Surrogate-model predictions

surrogate HSE06 run on bixbyite In2O3 (Ia-3), boron–barium defect pair (B(In)–Ba(In)) (remark: shallow levels aren't counted) finished: transition level ε(0/-) measured down from the CBM = 1.36 eV
ML-predicted HSE06 run on beta-Ga2O3 (C2/m), hafnium–selenium defect pair (Hf(Ga)–Se(O)) finished: binding energy Eb (positive = bound) for Hf(Ga)^+ + Se(O)^0 → (Hf(Ga)-Se(O))^+ = -0.4 eV
ML-estimated HSE06 run on θ-Al2O3 (C2/m), Ti on Al's site next to Zr on Al's site finished: binding energy Eb (positive = bound) for Ti(Al)^0 + Zr(Al)^0 → (Ti(Al)-Zr(Al))^0 = 0.75 eV
ML-estimated HSE06 run on InGaZnO4 (P2/m), hafnium–silicon defect pair (Hf(Ga)–Si(Ga)), ordered mixed crystal finished: binding energy Eb (positive = bound) for Hf(Ga)^+ + Si(Ga)^+ → (Hf(Ga)-Si(Ga))^2+ = -0.13 eV
ML-predicted HSE06 run on rutile SnO2 (P4_2/mnm), antimony–lithium defect pair (Sb(Sn)–Li(i)) finished: binding energy Eb (positive = bound) for neutral pair from neutral constituents = -0.37 eV
ML-r2SCAN run on GaSb (F-43m), migration of the silicon interstitial, zinc-blende, 2- charge state finished: migration barrier = 0.87 eV
ML-estimated HSE06 run on 2H-MoS2, rhenium–tin defect pair (Re(Mo)–Sn(Mo)) finished: binding energy Eb (positive = bound) for neutral pair from neutral constituents = 1.2 eV
ML-estimated r2SCAN run on TiO2 (P4_2/mnm), migration of the arsenic interstitial, rutile, 3+ charge state finished: migration barrier = 1.41 eV
ML-predicted HSE06 run on hafnon (HfSiO4), bromine–germanium defect pair (Br(O)–Ge(Si)) (remark: shallow levels aren't counted) finished: transition level ε(3+/2+) measured from the VBM = 0.15 eV
ML-predicted HSE06 run on cubic Sc2O3, complex formed by iron substituting for scandium and interstitial vanadium (remark: shallow levels aren't counted) finished: transition level ε(2+/+) measured from the VBM = 2.72 eV
ML-predicted HSE06 run on Si-I, complex formed by tin at a substitutional site and interstitial vanadium finished: binding energy Eb (positive = bound) for Sn(Si)^0 + vanadium(i)^+ → (Sn(Si)-vanadium(i))^+ = 0.17 eV
ML-HSE06 run on 4H-SiC, sulfur–iron defect pair (S(C)–Fe(i)) finished: binding energy Eb (positive = bound) for S(C)^+ + Fe(i)^0 → (S(C)-Fe(i))^+ = 0.36 eV
ML-HSE06 run on monoclinic HfO2, selenium–lithium defect pair (Se(O)–Li(i)) (remark: shallow levels aren't counted) finished: transition level ε(5+/3+) measured from the VBM = 0.99 eV
estimated HSE06 run on cubic Y2O3, potassium–tin defect pair (K(Y)–Sn(Y)) finished: binding energy Eb (positive = bound) for K(Y)^2- + Sn(Y)^- → (K(Y)-Sn(Y))^3- = -0.24 eV
ML-HSE06 run on monoclinic ZrO2 (P21/c), Cl on O's site next to In on Zr's site finished: binding energy Eb (positive = bound) for Cl(O)^0 + In(Zr)^- → (Cl(O)-In(Zr))^- = 0.8 eV
ML-HSE06 run on rutile GeO2 (P42/mnm), Na on Ge's site next to Ti on Ge's site finished: binding energy Eb (positive = bound) for Na(Ge)^2- + Ti(Ge)^0 → (Na(Ge)-Ti(Ge))^2- = 0.3 eV
estimated HSE06 run on zinc blende BN, complex formed by indium substituting for boron and interstitial vanadium finished: binding energy Eb (positive = bound) for neutral pair from neutral constituents = 0.92 eV
estimated HSE06 run on diamond (C), chlorine–cobalt defect pair (Cl(i)–Co(i)) finished: binding energy Eb (positive = bound) for Cl(i)^- + Co(i)^0 → (Cl(i)-Co(i))^- = 1.79 eV
estimated HSE06 run on Cu2O (Pn-3m), migration of the silver interstitial, cuprite, 1+ charge state finished: migration barrier = 0.26 eV
ML-r2SCAN run on Y3Al5O12 (Ia-3d), migration of the indium interstitial, garnet, 3+ charge state finished: migration barrier = 1.05 eV
surrogate HSE06 run on HfZrO4 (Pc), carbon–calcium defect pair (C(O)–Ca(Hf)), ordered mixed crystal (remark: shallow levels aren't counted) finished: acceptor ionization energy (0/-) = 3.51 eV
estimated HSE06 run on wurtzite GaN, aluminum–molybdenum defect pair (Al(Ga)–Mo(Ga)) finished: binding energy Eb (positive = bound) for neutral pair from neutral constituents = 0.02 eV
estimated HSE06 run on cubic CaF2, sulfur–sodium defect pair (S(F)–Na(i)) finished: binding energy Eb (positive = bound) for S(F)^0 + Na(i)^+ → (S(F)-Na(i))^+ = 0.34 eV
estimated HSE06 run on wurtzite AlN (P6_3mc), antimony–vacancy defect pair (Sb(Al)–V(Al)) finished: binding energy Eb (positive = bound) for Fermi energy at mid-gap = 3.42 eV